# Values estimated by a neural network

Q: What does ML-r2SCAN give for V(Ca)⁰ in CaCo2Ge2 (P4/nmm, tetragonal) (Ca-rich growth conditions)?
A: The E_f is 3.38 eV.

Task: estimate the ML-r2SCAN+rVV10 result for V(Se)⁰ in CdRb2Se2SiTe2 (Fmm2, orthorhombic) (Se-rich growth conditions).
Answer: E_f 2.48 eV

Task: estimate the ML-r2SCAN result for V(Mg)⁰ in Mg14Pd19 (R-3c, rhombohedral) (Mg-rich growth conditions).
Answer: E_f 2.23 eV

Q: What does ML-r2SCAN give for v(N)⁰ in Mo3N8V5 (Im-3m, cubic) (N-rich growth conditions)?
A: The E_f is 0.20 eV.